Estimates, from a fitted model

# ML-estimated bandgap [eV]; ML-estimated Debye temperature θ_D [K]
BS3 2.61, 253
Sr0.05Ba0.95ZnSO 3.80, 298
Ca3Al2Ag3Se3F9 3.55, 313
BaZr0.5Bi0.0001O3.4999 4.00, 380
MgHgGeS4 2.78, 242
MgPb2O3 2.67, 224
DyVSe0.3O3.7 2.20, 414
Ca3Cr2GeO8 2.68, 558